{"formula": "CrAuF6", "sg": "R-3, rhombohedral", "xc": "ML-r2SCAN+U and HSE06", "position of the strongest infrared absorption band [cm-1]": 491}
{"formula": "Zn2Ge2AsP3", "sg": "C2, monoclinic", "xc": "ML-DFT (r2SCAN)", "position of the strongest infrared absorption band [cm-1]": 357}